These calculated values have been blurred a little, so none is exact.

Entry for the Sn–vacancy pair moving on the Mg sublattice in magnesium monoxide (q=0): approximate DFT (r2SCAN) peak energy of the highest guest-atom jump = 2.50 eV.
For the three-dimensional diffusion barrier (upper limit) for the Si–vacancy pair moving on the Co sublattice in cobalt metal (P63/mmc, hcp), the approximate DFT (r2SCAN) value is 0.8 eV.
We consider H as an interstitial at the interface of Si0.5Ge0.5 on Si(110) (1.19×10¹⁴ per cm²) (remark: the alloy is an ordered stand-in), for which the approximate DFT (r2SCAN) E(solute at interface) − E(solute in bulk Si0.5Ge0.5) is -0.06 eV.
Estimated migration barrier height along [0 1 0] for interstitial F diffusion in aluminum(III) oxide (C2/m, θ-phase, q=-1) (approximate DFT (r2SCAN)): about 0.90 eV.
For the pair binding energy (n-type limit, E_F = E_c, isolated defects minus complex) for the Al_{Zr}–F_{i} center in baddeleyite (zirconium(IV) oxide) (remark: Al_Zr–F_i can rearrange into a lower defect; F_i can rearrange into a lower defect), the approximate hybrid DFT (HSE06) value is about 0.28 eV.
Modelling AlxGa1−xAs (x = 0.9375)/InxAl1−xP (x = 0.625), (001) orientation, at the in-plane lattice constant of GaAs with approximate HSE06 + SOC, one finds that the E_v(first layer) - E_v(second layer) is 0.23 eV.
If you need the E_c(second layer) - E_c(first layer) for InAs/In0.9375Al0.0625As0.5P0.5, (001) orientation, at the in-plane lattice constant of InAs, approximate HSE06 + SOC gives about 0.4 eV.
For a system consisting of the Cu–vacancy pair moving on the Ag sublattice in metallic silver, the approximate DFT (r2SCAN) vacancy–solute binding energy (positive values indicate attraction) is about 0.02 eV.
What does approximate hybrid DFT (HSE06) give for the pair binding energy ((As_{C}–As_{C})′ formed from As_{C}^× + As_{C}^× + e⁻, isolated defects minus complex) of the As_{C}–As_{C} center in carbon (Fd-3m) (remark: As_C–As_C(-1) has rearranged away from the named sites; the host may rearrange around As_C–As_C(-1); As_C–As_C(-1) may not be converged)? about 1.51 eV.
In this work, the metastable E_CBM - E(5+/4+) for C on O's site next to Hf on In's site in bixbyite In2O3 (Ia-3) (remark: the host may rearrange around C_O–Hf_In(+5); C_O–Hf_In(+5) may not be converged) at the approximate hybrid DFT (HSE06) level is about 0.84 eV.
This section concerns Na in contact with BAs(110) (remark: this method failed a lab check: a barrier's change between two contacts on one III–V crystal; this method failed a lab check: a barrier's change between two nitrides or other such compounds on Si or Ge), whose φ_Bp in approximate r2SCAN with HSE06 band edges is about 0.39 eV.
Here the E_c(second layer) - E_c(first layer) for InAs/In0.3125Ga0.6875Sb on InAs(001) is given by approximate HSE06 + SOC as about 0.67 eV.
Going by approximate hybrid DFT (HSE06), the E(solute at interface) − E(solute in bulk GaAs) for Cu as an interstitial at the interface of Al0.5Ga0.5As on GaAs(001) (1.56×10¹⁴ per cm²) should be -0.23 eV.
[approximate hybrid DFT (HSE06)] The pair binding energy (neutral defects, isolated defects minus complex) for Mg on Si's site next to N on O's site in alpha-quartz SiO2 (P3221) (remark: Mg_Si–N_O can rearrange into a lower defect; the host may rearrange around Mg_Si(0)) is about 2.88 eV.
Density functional theory with approximate r2SCAN with HSE06 band edges puts the φ_Bp for ZrSi2 in contact with Si(001), with H segregation (remark: this method failed its lab check) at 0.62 eV.
Here the pair binding energy (neutral defects, isolated defects minus complex) for S on O's site next to Si on Hf's site in monoclinic HfO2 (P21/c) (remark: a level of S_O–Si_Hf may be missing) is given by approximate hybrid DFT (HSE06) as 2.27 eV.
With exchange and correlation described by approximate DFT (r2SCAN), the free energy change per solute atom on segregation from the bulk to grain boundaries for sulfur in tungsten at 750 K is about -3.15 eV.
According to approximate hybrid DFT (HSE06), the energy barrier for three-dimensional migration for interstitial Sn diffusion in gallium(III) antimonide (q=+2) equals about 1.26 eV.
